Machine-learning estimates, not calculations

Q: What does ML-r2SCAN+rVV10 give for actinium (111) [Fm-3m] on Sr3SiO (100) [Pnma] (remark: this method failed a lab check: work of separation)?
A: The ideal work of separation is 0.83 J/m2.